Learned estimates of DFT results.

We ran ML-r2SCAN meta-GGA on V$_5$Ge$_3$As (space group No. 193) and found that its stiffness coefficient c$_{12}$ is 75 GPa.

When Ba$_4$Rh$_2$GeZn (space group No. 187) is calculated with ML-r²SCAN+rVV10, the stiffness coefficient c$_{12}$ is 32 GPa.

When RbLi2BO3 (space group Pnma, orthorhombic) is calculated with ML-r2SCAN meta-GGA, the stiffness coefficient c$_{12}$ is 30 GPa.

When NiAgIrPt (space group No. 99) is calculated with ML-r2SCAN meta-GGA, the stiffness coefficient c$_{12}$ is 113 GPa.

When CaSbAsO$_6$ (space group No. 163) is calculated with ML-r2SCAN meta-GGA, the stiffness coefficient c$_{12}$ is 125 GPa.

We ran ML-r2SCAN meta-GGA on Ca7Ge2Ag2 (space group Imm2) and found that its stiffness coefficient c$_{12}$ is 23 GPa.

When Y3Mg3WIrCu (space group P-6) is calculated with ML-r2SCAN meta-GGA, the stiffness coefficient c$_{12}$ is 52 GPa.

We ran ML-r2SCAN meta-GGA on Ba$_2$LaCu$_2$Zn$_2$As$_4$ (space group No. 71) and found that its stiffness coefficient c$_{12}$ is 35 GPa.

When Zr$_3$P (space group No. 82) is calculated with ML-r2SCAN meta-GGA, the stiffness coefficient c$_{12}$ is 92 GPa.

When Sr3Ti3Zn4Fe4 (space group Immm) is calculated with ML-r2SCAN meta-GGA, the stiffness coefficient c$_{12}$ is 38 GPa.

We ran ML-r²SCAN+rVV10 on Rb$_3$Sc$_2$CrTe$_6$ (space group No. 12) and found that its stiffness coefficient c$_{12}$ is 18 GPa.

We ran ML-r2SCAN meta-GGA on Ba$_2$Pt$_6$Ga$_3$ (space group No. 189) and found that its stiffness coefficient c$_{12}$ is 85 GPa.

When NaSH·H$_2$O (space group No. 12) is calculated with ML-r²SCAN+rVV10, the stiffness coefficient c$_{12}$ is 13 GPa.

When CaRh$_3$Ni$_2$ (space group No. 183) is calculated with ML-r2SCAN meta-GGA, the stiffness coefficient c$_{12}$ is 117 GPa.

We ran ML-r2SCAN meta-GGA on Pt2CoSb (space group I4/mmm) and found that its stiffness coefficient c$_{12}$ is 158 GPa.

We ran ML-r2SCAN meta-GGA on Ni$_{10}$N$_3$ (space group No. 122) and found that its stiffness coefficient c$_{12}$ is 179 GPa.